ordered Ga0.25Al0.75As (R3m), Nb_Ga defect by ML-HSE06 (remark: further charges may be stable) → transition level above valence band (+1/0) 0.5 eV
Sn2PtFeTa2 (I-42d), Sb_Sn defect by ML-r2SCAN with HSE06 band edges (remark: further charges may be stable) → transition level above valence band (+1/0) 1.4 eV
MgSnO3 (R3c), Mn on Sn's site by ML-r2SCAN with HSE06 band edges (remark: further charges may be stable) → transition level above valence band (+1/0) 1.4 eV
AgAlGe2O6 (C2/c), Ge vacancy by ML-HSE06 (remark: further charges may be stable) → transition level above valence band (+1/0) 0.3 eV
ZnBaTe2O7 (Ama2), F_O defect by ML-HSE06 (remark: further charges may be stable) → transition level above valence band (+1/0) 2.6 eV
thorium nitride bromide (P4/nmm), Br_i defect by ML-r2SCAN+rVV10 with HSE06 band edges (remark: further charges may be stable) → transition level above valence band (+1/0) 1.2 eV
Sr(NO3)2 (Pa-3), Y on Sr's site by ML-HSE06 (remark: further charges may be stable) → transition level above valence band (+1/0) 4.4 eV
Bi2O3 (Pccn), Sb on Bi's site by ML-HSE06 (remark: further charges may be stable) → transition level above valence band (+1/0) 1.1 eV
Mg5Bi3O9F (Pnma), V_F defect by ML-r2SCAN with HSE06 band edges (remark: further charges may be stable) → transition level above valence band (+1/0) 3.0 eV
SrSb2F12 (P-1), F vacancy by ML-r2SCAN+rVV10 with HSE06 band edges (remark: further charges may be stable) → transition level above valence band (+1/0) 5.0 eV
V3LuO9 (C2/c), F_O defect by ML-HSE06 (remark: further charges may be stable) → transition level above valence band (+1/0) 2.7 eV
ZnSnAs2 (I-42d), As on Sn's site by ML-HSE06 (remark: further charges may be stable) → transition level above valence band (+1/0) 0.7 eV
Sr3As4 (Fdd2), Al_As defect by ML-r2SCAN+rVV10 with HSE06 band edges (remark: further charges may be stable) → transition level above valence band (+1/0) 0.4 eV
HSe2O3 (Cc), N_O defect by ML-r2SCAN with HSE06 band edges (remark: further charges may be stable) → transition level above valence band (+1/0) 1.0 eV
Y2ZnO4 (Fd-3m), Zn_i defect by ML-HSE06 (remark: further charges may be stable) → transition level above valence band (+1/0) 4.0 eV
2H-CoCuO2, Mg_Cu defect by ML-HSE06 (remark: further charges may be stable) → transition level above valence band (+1/0) 2.1 eV
BaP8 (P-1), S_P defect by ML-DD-RSH-CAM (remark: further charges may be stable) → transition level above valence band (+1/0) 0.8 eV
InKSb2 (P4_2/mnm), O_Sb defect by ML-r2SCAN+rVV10 with HSE06 band edges (remark: further charges may be stable) → transition level above valence band (+1/0) 0.3 eV
bodieite (Bi2SO10Te2), F_O defect by ML-r2SCAN with HSE06 band edges (remark: further charges may be stable) → transition level above valence band (+1/0) 3.2 eV
niobium trisulfide (P2_1/c), N_S defect by ML-r2SCAN+rVV10 with HSE06 band edges (remark: further charges may be stable) → transition level above valence band (+1/0) 0.4 eV
Zn2Ca2O2SeS (C2/c), V_O defect by ML-HSE06 (remark: further charges may be stable) → transition level above valence band (+1/0) 1.7 eV
CdCu2GeSe2S2 (C2), In_Cd defect by ML-DD-RSH-CAM (remark: further charges may be stable) → transition level above valence band (+1/0) 1.6 eV
Au2SiSe3 (P2_1/c), V_Se defect by ML-r2SCAN+rVV10 with HSE06 band edges (remark: further charges may be stable) → transition level above valence band (+1/0) 0.1 eV
LaNaSeS (R3m), Mg_Na defect by ML-HSE06 (remark: further charges may be stable) → transition level above valence band (+1/0) 2.9 eV
CdSiAsP (Cc), V_As defect by ML-r2SCAN with HSE06 band edges (remark: further charges may be stable) → transition level above valence band (+1/0) 0.6 eV
AlYSiTe (P6_3mc), I_Te defect by ML-r2SCAN with HSE06 band edges (remark: further charges may be stable) → transition level above valence band (+1/0) 0.6 eV
BaHfB2O6 (R-3c), C_B defect by ML-HSE06 (remark: further charges may be stable) → transition level above valence band (+1/0) 4.0 eV
CdAg2GeTe3Se (Cm), In_Cd defect by ML-HSE06 (remark: further charges may be stable) → transition level above valence band (+1/0) 0.6 eV
BeZn3Se4 (P-43m), Al_Be defect by ML-DD-RSH-CAM (remark: further charges may be stable) → transition level above valence band (+1/0) 3.5 eV
K2GeAs2 (Ibam), As on Ge's site by ML-r2SCAN with HSE06 band edges (remark: further charges may be stable) → transition level above valence band (+1/0) 0.7 eV
SiS2 (P21/c), P on Si's site by ML-r2SCAN+rVV10 with HSE06 band edges (remark: further charges may be stable) → transition level above valence band (+1/0) 2.5 eV
PbS (Fm-3m), O on S's site by ML-DD-RSH-CAM (remark: further charges may be stable) → transition level above valence band (+1/0) 0.0 eV